Surrogate-model predictions

* P-3m1 MgCl2(0001) on R-3m Ba3V2O8(0001): ML-predicted r2SCAN+rVV10 W_sep 0.23 J m-2
* orthorhombic thallium(III) fluoride (010) covered by trigonal dititanium oxide (10-10): ML-predicted r2SCAN+rVV10 (remark: this method failed a lab check: work of separation) W_sep 8.19 J m-2
* cubic rubidium bromide (100) covered by rutile iridium oxide (100): ML-predicted r2SCAN+rVV10 (remark: this method failed a lab check: work of separation) W_sep 0.41 J m-2
* cubic calcium sulfide (100) covered by hexagonal nickel antimonide (10-10): ML-predicted r2SCAN+rVV10 (remark: this method failed a lab check: work of separation) W_sep 0.35 J m-2
* P63mc Ru7B3(0001) on P-6m2 LiPd(0001): ML-predicted r2SCAN+rVV10 W_sep 3.33 J m-2
* rhombohedral Sb2TeSe2(0001) covered by monoclinic lutetium niobate (010): ML-predicted r2SCAN+rVV10 W_sep 0.28 J m-2
* rhombohedral Sr3P2O8(01-12) covered by orthorhombic platinum digermanide (110): ML-predicted r2SCAN+rVV10 (remark: this method failed a lab check: work of separation) W_sep 0.63 J m-2
* tetragonal copper aluminum disulfide (101) covered by trigonal silicon ditelluride (0001): ML-predicted r2SCAN+rVV10 (remark: this method failed a lab check: work of separation) W_sep 0.21 J m-2
* cubic LaNi2(111) covered by cubic scandium dodecaboride (111): ML-predicted r2SCAN+rVV10 W_sep 4.52 J m-2
* cubic germanium(100) covered by hexagonal Ti2AlC(0001): ML-predicted r2SCAN+rVV10 (remark: this method failed a lab check: work of separation) W_sep 3.25 J m-2
* Pm-3n V3Sb(111) on P3121 IrGe4(0001): ML-predicted r2SCAN+rVV10 W_sep 3.77 J m-2
* P-4m2 Si3Ge(210) [diamond structure (310)] on Pnma BaI2(001): ML-predicted r2SCAN+rVV10 W_sep 0.68 J m-2
* Ga-terminated Ti2GaC(0001)/cadmium(0001) interface: ML-predicted r2SCAN+rVV10 (remark: this method has passed no lab check, and failed one on pairs that react) W_sep 1.46 J m-2
* trigonal CaMg2Sb2(0001) covered by cubic HfRu(111): ML-predicted r2SCAN+rVV10 (remark: this method failed a lab check: work of separation) W_sep 3.01 J m-2
* Fm-3m Ca(110) on Pnna SnWO4(010): ML-predicted r2SCAN+rVV10 (remark: this method failed a lab check: work of separation) W_sep 2.58 J m-2
* P63/mmc V2GaC(0001) on P-421c Pd4Se(110): ML-predicted r2SCAN+rVV10 W_sep 5.24 J m-2
* orthorhombic strontium zirconate (001) covered by trigonal silica(10-11): ML-predicted r2SCAN+rVV10 W_sep 2.38 J m-2
* Fm-3m PaN(100) on Fm-3m Al(110): ML-predicted r2SCAN+rVV10 W_sep 1.61 J m-2
* monoclinic hafnium trisulfide (001) covered by cubic indium antimonide (110): ML-predicted r2SCAN+rVV10 W_sep 0.22 J m-2
* cubic cesium fluoride (100) covered by tetragonal magnesium silicon arsenide (101): ML-predicted r2SCAN+rVV10 W_sep 0.48 J m-2
* hexagonal nickel nitride (0001) covered by tetragonal MnIr(101): ML-predicted r2SCAN+rVV10 W_sep 4.5 J m-2
* niobium carbide (110)/rhenium(0001) interface: ML-predicted r2SCAN+rVV10 (remark: this method has passed no lab check, and failed one on pairs that react) W_sep 5.27 J m-2
* 4H-CdBr2(0001) [4H polytype] covered by rhombohedral PdCoO2(01-12): ML-predicted r2SCAN+rVV10 (remark: this method failed a lab check: work of separation) W_sep 0.36 J m-2
* tetragonal CoPt(001) covered by rutile iridium oxide (100): ML-predicted r2SCAN+rVV10 W_sep 3.56 J m-2